ML estimates (not first-principles results):

Formula  Symmetry  System  Functional  Remark  Result
film of cubic ZrIr3(100) on zircon-type YVO4(100)  -  -  ML-r2SCAN+rVV10 with HSE06 band edges  this method failed a lab check  electron barrier 0.45 eV
orthorhombic GaLa3N  Cmcm  neutral vacancy on the N sublattice, N-rich growth conditions  ML-r2SCAN  -  defect formation energy 3.65 eV